Machine-learning estimates, not calculations

With ML-predicted DFT-HSE06, we obtain for a tungsten–phosphorus defect pair (W$_\text{Al}$–P$_\text{Al}$) in AlN a binding energy (positive if they attract) (P_Al(+2) + W_Al(0) → P_Al–W_Al(+2)) of 0.42 eV.